- La$_{2}$Ag$_{5}$Ti$_{3}$ (Ibam): ML-DFT (r2SCAN) rms electron group velocity at E$_{F}$ 2.12 ×10⁵ m/s
- Cd$_{2}$SiS$_{4}$ (I$\bar{4}$2m): ML-r²SCAN+rVV10 shifted to the HSE06 gap threshold energy for direct absorption of 10 per micrometer 4.38 eV
- BeRuIrO$_{6}$ (P$\bar{3}$1c): ML-DFT (r2SCAN) predicted E$_{g}$^SOC 0.00 eV
- YVAlC (P-6m2): ML-DFT (r2SCAN) interband ε$_{2}$ at 2 eV 16.0